| Compound | Functional | Remark | Estimated Tauc gap [eV] |
|---|---|---|---|
| amorphous K56Ag28Na16 oxide | ML-r²SCAN with HSE06's shift | a learned potential made the glass; this method failed a lab check | 2.39 |
| amorphous Si88Li8Ta4 oxide | ML-r²SCAN with HSE06's shift | a learned potential made the glass; this method failed a lab check | 6.22 |